Machine-learning estimates, not calculations

We ran ML-r²SCAN+rVV10 on Fm-3m Pt(110) on Pm-3m ScAl3(111) and found that its work of separation is 4.9 J/m².
When the BaCeO3(001)/HfS2(0001) interface is calculated with ML-r²SCAN+rVV10, the work of separation is 0.55 J/m².
We ran ML-r²SCAN+rVV10 on Cmcm LaRh(010) on Fm-3m Al(100) and found that its work of separation is 2.66 J/m².
We ran ML-r²SCAN+rVV10 on Fm-3m Pt(111) on Pmc21 AlInN2(010) [wurtzite (10-10)] (remark: this method failed a lab check: work of separation) and found that its work of separation is 2.69 J/m².
When Im-3m Nb(100) on I-4 Cu2ZnSnS4(100) is calculated with ML-r²SCAN+rVV10 (remark: this method failed a lab check: work of separation), the work of separation is 3.52 J/m².
When the hexagonal Co(0001)/Cs(100) interface is calculated with ML-r²SCAN+rVV10, the work of separation is 1.06 J/m².
When the interface between Ni(001) and TiC(001) is calculated with ML-r²SCAN+rVV10 (remark: this method has passed no lab check, and failed one on pairs that react), the work of separation is 3.56 J/m².
We ran ML-r²SCAN+rVV10 on the RuAl(110)/Ti3AlN(100) interface and found that its work of separation is 4 J/m².
When the interface between Au(111) and polar orthorhombic hafnia-type HfO2(110) is calculated with ML-r²SCAN+rVV10 (remark: this method failed a lab check: a work of adhesion's change between two substrates), the work of separation is 1.03 J/m².
When the ScB2(10-11)/W2C(101) interface is calculated with ML-r²SCAN+rVV10, the work of separation is 4.04 J/m².
We ran ML-r²SCAN+rVV10 on Cmc21 Ag2GeS3(100) on F-43m BeSe(111)A and found that its work of separation is 0.41 J/m².
We ran ML-r²SCAN+rVV10 on the SrTl(100)/LuPd(110) interface and found that its work of separation is 1.79 J/m².
When the IrF3(0001)/KLaTe2(0001) interface is calculated with ML-r²SCAN+rVV10, the work of separation is 1.14 J/m².
We ran ML-r²SCAN+rVV10 on Pnma IrSi(101) on Fm-3m Xe(100) (remark: this method failed a lab check: work of separation) and found that its work of separation is 0.24 J/m².
We ran ML-r²SCAN+rVV10 on the KSmS2(10-14)/CdSnAs2(110) interface and found that its work of separation is 0.49 J/m².
When the NbAs(001)/CuSe2(101) interface is calculated with ML-r²SCAN+rVV10, the work of separation is 3.69 J/m².
We ran ML-r²SCAN+rVV10 on the TbHg(110)/hexagonal GaN(11-20) interface (remark: this method failed a lab check: work of separation) and found that its work of separation is 2.11 J/m².
When the ZrTe(10-10)/Ru2Si(100) interface is calculated with ML-r²SCAN+rVV10, the work of separation is 2.54 J/m².
When the Ag3Sn(021)/Hf3Si2(111) interface is calculated with ML-r²SCAN+rVV10, the work of separation is 2.8 J/m².
When the CuAl2(110)/Nb2AlC(0001) interface is calculated with ML-r²SCAN+rVV10, the work of separation is 4.03 J/m².
When I41md NbP(001) on P-31m CdAs2O6(10-12) is calculated with ML-r²SCAN+rVV10 (remark: this method failed a lab check: work of separation), the work of separation is 2.98 J/m².
We ran ML-r²SCAN+rVV10 on the MoB(001)/Sn(110) interface and found that its work of separation is 2.06 J/m².
We ran ML-r²SCAN+rVV10 on the NiSi(011)/TiGe2(111) interface and found that its work of separation is 2.42 J/m².
When the Pt(110)/Bi2OS2(001) interface is calculated with ML-r²SCAN+rVV10 (remark: this method failed a lab check: work of separation), the work of separation is 1.88 J/m².